Surrogate-model predictions

{"compound": "m-HfO2", "system": "1NN complex of one Sr atom in place of a host Hf atom with the As_O substitutional defect", "method": "ML-HSE06", "remark": "shallow levels aren't counted", "ε(-1/-2) above the valence band maximum [eV]": 3.12}
{"compound": "beta-Si3N4", "system": "C occupying one N site and a single C interstitial on neighbouring sites", "method": "estimated HSE06", "binding energy (positive if they attract) (C_N(+1) + C_i(+1) → C_N–C_i(+2)) [eV]": 2.05}
{"compound": "Si", "system": "complex of vanadium in an interstitial position and nitrogen on a lattice site", "method": "ML-estimated DFT-HSE06", "remark": "shallow levels aren't counted", "(+/0) level's depth below the conduction band minimum [eV]": 0.6}
{"compound": "bulk 2H-MoS2", "system": "arsenic on the molybdenum site next to silicon on the molybdenum site", "method": "surrogate HSE06", "binding energy for As_Mo(-1) + Si_Mo(-1) → As_Mo–Si_Mo(-2) [eV]": -0.07}
{"compound": "α-quartz SiO2", "system": "As_O-Cu_i pair", "method": "surrogate HSE06", "remark": "shallow levels aren't counted", "ε(+2/+1) measured down from the conduction band edge [eV]": 6.48}
{"compound": "wurtzite GaN", "space_group": "P63mc", "system": "extra, interstitial Mn atom beside substitutional Mg on the Ga sublattice", "method": "ML-estimated HSE06", "remark": "shallow levels aren't counted", "depth of the +2/+1 level below the CBM [eV]": 1.95}
{"compound": "Pt", "space_group": "Fm-3m", "system": "Co substituting Pt and migrating via a Pt vacancy, fcc", "method": "ML-predicted r2SCAN", "migration barrier [eV]": 1.27}
{"compound": "wurtzite AlN", "system": "extra, interstitial N atom beside a C atom at an interstitial site", "method": "ML-HSE06", "remark": "shallow levels aren't counted", "-1/-3 ionization level above the VBM [eV]": 4.67}